Predictions of a model fitted to DFT for materials that may not exist

[ML-DFT (r2SCAN)] Y4FeCo3B4C2N2 (P3m1): bulk resistivity at room temperature = 49 micro-ohm cm
[ML-r2SCAN+rVV10 with HSE06 band edges] cubic SrS(100)/HfO2(011) [Pbca] heterojunction: VBO (SrS relative to HfO2) = 1.81 eV
[ML-r2SCAN with HSE06 band edges] MoSi2/H-terminated diamond(111) (remark: this method failed a lab check): n-type Schottky barrier = 4.83 eV
[ML-r2SCAN+rVV10] PbS4Sc2 (Pnma), neutral S-site vacancy, S-rich: ΔE_f = 3.57 eV
[ML-r2SCAN+rVV10] amorphous 85HfO2·15SiO2 (remark: a learned potential made the glass): mass density = 8.41 g/cc
[ML-r2SCAN+rVV10] hexagonal Co(0001) on orthorhombic ScAlN2(100) [wurtzite (11-20)] (remark: this method failed a lab check): W_sep = 2.38 J/m^2
[an ML model of a dielectric-dependent hybrid with spin–orbit coupling] BiSc0.25Al0.75O3/KNb0.75Ta0.25O3 on BiAlO3(001) (remark: this method failed a lab check): VBO (BiAl0.75Sc0.25O3 relative to KTa0.25Nb0.75O3) = 0.98 eV
[ML-r2SCAN+rVV10] a-Si4C36H60 (density 1.590 g/cm³) (remark: a learned potential made the glass): E_form = -0.15 eV per atom